Learned estimates of DFT results for known or invented materials (not first-principles results).

compound; symmetry; system; method; remark; result
MgSb2Se4; C2/m; -; ML-r2SCAN+D4; -; formation energy -0.62 eV per atom
magnesium hafnium nitride MgHfN₂; I4₁/amd; interstitial hydrogen atom (Hᵢ); ML-r2SCAN with HSE06 band edges; further charges may be stable; trap level E_t − E_v (+/0) 1.75 eV
Y2Zn2O5; P21/c; (111) surface; ML-RPBE; -; energy of carbon adsorption with the revised Perdew–Burke–Ernzerhof (RPBE) functional 4.30 eV
Ag₂CuAsS₄; Pmn2₁; temperature: 300; ML-r2SCAN+rVV10; -; κ_L (avg., isotopically pure, 300 K, r2SCAN-BTE) 0.63 W/(m·K)
strontium zirconium nitride SrZrN₂; I4₁/amd; interstitial zirconium (Zrᵢ); ML-r2SCAN with HSE06 band edges; further charges may be stable; trap level E_t − E_v (+/0) 1.16 eV
NaSbO3/Ba0.5Ca0.5Sn0.75Ti0.25O3 on LaScO3(001); -; -; an ML model of a dielectric-dependent hybrid with spin–orbit coupling; this method failed a lab check; valence band offset E_v(first layer) − E_v(second layer) -0.08 eV
junction between LaSc₀.₂₅In₀.₇₅O₃ and La₀.₅Bi₀.₅LuO₃ on a (001) KTaO₃ substrate; -; -; an ML model of a dielectric-dependent hybrid with spin–orbit coupling; this method failed a lab check; conduction band offset E_c(second layer) − E_c(first layer) -0.79 eV
intermetallic Sc₄Ir₅In; P4/mmm; neutral iridium vacancy defect (v_{Ir}), Ir-rich; ML-r²SCAN; -; formation energy E_f 1.17 eV